compound & space group & case & functional & remark & (-/0) thermodynamic transition level above the valence band edge [eV] \\
\hline
Ca$_{5}$Si$_{2}$N$_{6}$ & C2/m & Fe$_\text{Ca}$ defect & ML-hybrid DFT (HSE06) & further charges may be stable & 3.06 \\